Compound & Method & Remark & Conduction band offset (CBO, the insulator relative to the semiconductor) [eV] \\
\hline
Al$_2$Sr$_2$O$_5$ gate dielectric on Ge$_7$Sn & ML-r²SCAN with hybrid band edges & a learned potential made the glass; this method failed a lab check & 2.97 \\
Si$_{0.8}$Tm$_{0.2}$O$_{1.9}$ gate dielectric on 4H-SiC & ML-r²SCAN with hybrid band edges & a learned potential made the glass; this method failed a lab check; 4f levels left out & 2.33 \\
Si$_{0.7}$Nb$_{0.3}$O$_{2.15}$ gate dielectric on AlGaAs$_2$ & ML-r²SCAN with hybrid band edges & a learned potential made the glass; this method failed a lab check & 0.77 \\
Sc$_{0.5}$Ti$_{0.5}$O$_{1.5}$N$_{0.17}$ gate dielectric on GaN & ML-r²SCAN with hybrid band edges & a learned potential made the glass; this method failed a lab check & 0.80 \\
Zr$_x$Ge$_{1-x}$O$_2$ (x = 0.6) gate dielectric on GaN & ML-r²SCAN with hybrid band edges & a learned potential made the glass; this method failed a lab check & 1.58 \\
Al$_{0.8}$Zn$_{0.2}$O$_{1.4}$ gate dielectric on 1L MoS$_2$ & ML-r²SCAN with hybrid band edges & a learned potential made the glass; this method failed a lab check & 1.91 \\
amorphous B2O3 on 4H-SiC & ML-r²SCAN with hybrid band edges & a learned potential made the glass; this method failed a lab check & 3.68 \\
La$_{0.5}$Ti$_{0.5}$O$_{1.5}$N$_{0.17}$ gate dielectric on Si & ML-r²SCAN with hybrid band edges & a learned potential made the glass; this method failed a lab check & 1.04 \\